Properties predicted by machine learning for real and hypothetical materials.

NiNa2H6 (space group Fm-3m) by ML-r2SCAN + spin-orbit coupling -> conduction band spin splitting parameter αc 0.0000 eV Å